# Properties predicted by machine learning for materials that may not exist

Formula; Symmetry; System; Theory; Remark; Result
Nb7TaAg8O24; No. 146; silver vacancy (V_Ag) diffusion, ion charge: 1, path: the easiest; ML-HSE06 on a learned potential's paths; -; E_mig 0.72 eV
CdTe/In0.8125Ga0.1875As on Zn0.03Cd0.97S(001); -; -; ML-HSE06 with spin–orbit coupling; this method failed a lab check; conduction band lineup (In0.8125Ga0.1875As measured from CdTe) -0.75 eV
melt-quenched amorphous (SnO2)0.67(GeO2)0.18(HfO2)0.15; -; -; ML-r²SCAN+rVV10; a learned potential made the glass; Young's modulus 120 GPa
Ni4BeSe4; No. 164; -; ML-r²SCAN+D4; -; enthalpy of formation -0.31 eV/atom
B0.9Al0.1O1.5/tungsten diselenide monolayer; -; -; ML-r²SCAN with hybrid band edges; "a learned potential made the glass; this method failed a lab check"; electron tunneling barrier 2.70 eV
amorphous N50Si30H20 at 2.802 g/cm³; -; -; ML-r²SCAN+rVV10; a learned potential made the glass; Young's modulus 217 GPa
Ti2Al2La; No. 139; neutral aluminum monovacancy, in the aluminum-rich limit; ML-r²SCAN; -; formation energy 2.42 eV
amorphous Ge43Te26Se11S20; -; -; ML-r²SCAN; a learned potential made the glass; zero-frequency dielectric constant 19.5
NiIn2Zn6Sc6; No. 63; -; ML-r²SCAN; -; enthalpy of formation -0.42 eV/atom
CdV2AsSe4; No. 31; vanadium monovacancy; ML-DD-RSH-CAM; further charges may be stable; transition level ε(0/-1) measured from the VBM 0.77 eV
LiAu2S2; P-3m1; (20-21) surface; ML-r²SCAN; -; vacuum work function 5.42 eV
melt-quenched amorphous Al0.79Si0.21O1.354N0.167; -; -; ML-r²SCAN; a learned potential made the glass; zero-frequency dielectric constant 8.0
Mg5BaAs4; No. 164; arsenic-site oxygen; ML-HSE; further charges may be stable; transition level ε(+1/0) measured from the VBM 1.37 eV
a-Fe70Co23B7; -; -; ML-r²SCAN; a learned potential made the glass; ρ 7.79 g cm⁻³
CsMnBr3·2H2O; No. 54; -; ML-HSE; -; electronic contribution to the dielectric constant 2.83
bilayer of TlSiTe3; -; -; ML-r²SCAN+rVV10; this method failed a lab check; W_sep 0.307 J m-2
Bi2Tl2Te(10-17); No. 166; -; ML-r²SCAN+rVV10; -; E_surf 0.37 J m-2
ScZrPd4Ga2; P-6m2; -; ML-r²SCAN; -; intraband plasma frequency 4.65 eV
Li2WO6Po; No. 14; -; ML-r²SCAN; -; hole effective mass 2.92 m₀
MnP-type iridium monosilicide (011) with an antimony(0001) overlayer; -; -; ML-r²SCAN+rVV10; this method failed a lab check; ideal work of separation 1.11 J m-2
I41md NbP(103) on R-3m RbTmS2(0001); -; -; ML-r²SCAN+rVV10; this method failed a lab check; ideal work of separation 0.38 J m-2
melt-quenched amorphous Si47C41N12 (at.%, 2.439 g/cc); -; -; ML-r²SCAN+rVV10; a learned potential made the glass; Young's modulus 204 GPa
Bi2AlBa2; No. 72; -; ML-r²SCAN+rVV10; -; modulus of elasticity in shear 13.1 GPa
MgB9N; No. 166; nitrogen-site carbon; ML-HSE; further charges may be stable; transition level ε(+1/0) measured from the VBM 0.25 eV